orthorhombic BaSO3 (barium sulphite) (Pnma, orthorhombic) / ML-DFT-r2SCAN / electron effective mass along c: 2.35 m₀
CaIr6SiP3 (P-6m2) / ML-DFT-r2SCAN / absorptive part of the interband relative permittivity at 1.25 eV: 19.1
orthorhombic Ba2Ta2O7 (barium tantalum oxide) (Cmc2_1, orthorhombic) / ML-DFT-r2SCAN / vibrational free energy F_vib at T = 600 K: -76 meV atom⁻¹
tetragonal Ra4VPO8 (I-4m2, tetragonal) / ML-DFT-HSE06 / index of refraction: 1.90
orthorhombic Rb2S2H2TeBr4 (Cmc2_1, orthorhombic) / ML-DFT-r2SCAN / vibrational free energy F_vib at T = 200 K: 19.0 meV atom⁻¹
triclinic C15H13ClN2O3 (P-1, triclinic) / ML-r2SCAN+rVV10 and HSE06 / ionic dielectric constant: 1.10
orthorhombic Mg14GaSb (magnesium gallium antimonide) (Amm2, orthorhombic) / ML-DFT-r2SCAN / Im(ε) at 633 nm: 16.6
tetragonal BaPtSe (barium platinum selenide) (I4_1md, tetragonal) / ML-r2SCAN+rVV10 and r2SCAN / maximum effective transverse piezoelectric coefficient e31,f: 0.37 C/m2